Estimates, from a fitted model

Columns: ML-estimated highest optical mode frequency [cm-1]; ML-estimated Vickers hardness H_V [GPa]; ML-estimated coefficient of thermal conductivity [W/mK]
cubic Cs2F6GaNa (Fm-3m) 524 1.92 1.41
ClCrSe 333 2.49 4.48
Co2ScSi3 465 12.4 8.5
Li1.26Fe0.74OHSe 1856 2.17 2.04
As4Ba3La2O16 874 3.92 1.79
Na2O2Pd 536 3.92 4.22
As2MnS4 397 1.07 2.42
trigonal CrS0.06Te1.94 (P-3m1) 253 1.83 3.93
AgAs2Se6V 337 1.51 0.75
Cs2Hf0.992Se0.008Cl6 322 0.84 0.73
BaH9Mn 2015 2.08 2.24
Cd2CrO5 921 3.48 2.26
Ce2S7Sn2 346 2.86 0.92
P3Pd2Rb 436 4.15 6.6
Li2Mg0.5Ni0.5O3 664 6.5 3.79
Ge0.95Al0.05 362 5.9 8.7
Tb2MnFeS6 368 3.40 1.27
F10KSm3 483 2.61 1.94
Cu6Ge5Mg2O18 848 6.8 4.22
K3NbSe4 313 0.86 0.93
Ag4BeP2 475 2.52 12.9
K2V2.8Mn0.2O8 994 3.33 1.85
AgCsTe2 159 0.75 0.98
Ga1.96Mn0.04Al2SiO8 1017 12.5 5.7
tantalum pentaiodide (TaI5) 214 0.88 0.69
GeK2MnS4 422 1.55 1.49
Ag3TaO8 785 5.9 5.1
monoclinic PCl1.25F3.75 (C2/c) 965 1.06 1.47
Cr4Ge3 315 5.5 2.35
CaH9Re 2088 1.94 2.55
Zn3Sn2S2 298 1.93 13.2
Hf0.01Zr0.99SiO4 1005 17.5 12.1